Properties predicted by machine learning for materials that may not exist (not calculations):

ZnGeAs2 (110) with a Zr3GeO8 (101) overlayer by ML-r2SCAN+rVV10 with HSE06 band edges → valence band offset (Zr3GeO8 relative to ZnGeAs2) -3.45 eV
Gd2SCl4 in C2/c by ML-DFT-HSE06 → electronic dielectric constant 4.18